ML estimates for possibly hypothetical materials (not calculations).

Calculations on Y₇InN₈ (Cm) with ML-r²SCANh (remark: without LO-TO splitting) yield a highest zone-center phonon frequency of 602 cm⁻¹.
Calculations on Ag3VO4 (C2/c) with ML-r²SCAN yield an electronic permittivity of 5.63.
Calculations on a SiO₂(100) slab (Pna2₁) (from the bulk band edges) with ML-r²SCAN yield an ionization potential of 9.45 eV.
With ML-r²SCAN with HSE06 band edges, we obtain for P_S in CuBi₂KS₄ (Cmc2₁) (remark: further charges may be stable) a transition level above valence band (0/-1) of 0.26 eV.
Calculations on the β-gallia-type Ga₂O₃(010)–Ag(111) interface with ML-r²SCAN+rVV10 (remark: this method failed a lab check) yield a work of separation of 1.25 J/m².
Calculations on amorphous Si₀.₈₃Sc₀.₁₇OxNy (N/(N+O) = 0.09) with ML-r²SCAN (remark: a learned potential made the glass) yield an estimated gap with tail states of 3.75 eV.
Calculations on amorphous B₀.₇W₀.₂₃Zr₀.₀₇O₁.₈₈ with ML-r²SCAN with HSE06's shift (remark: a learned potential made the glass; this method failed a lab check) yield an estimated Tauc gap of 4.53 eV.
With an ML model of a dielectric-dependent hybrid+SOC, we obtain for AgNbO3/La0.5Bi0.5InO3 on KTaO3(001) (remark: this method failed a lab check) an electron barrier from the first layer into the second of 1.76 eV.